Estimated by a model fitted to DFT

Compound; Symmetry; Case; Method; Migration barrier [eV]
3C-SiC; F4̄3m; Ta hopping between interstitial positions, 3+ charge state; ML-DFT (r2SCAN); 2.02